Neural-network predictions for materials that may not exist.

Compound; Space group; Method; Hole mass [mₑ]
ordered Cs0.5Rb0.5SnSb; P1; ML-r²SCAN+rVV10; 0.61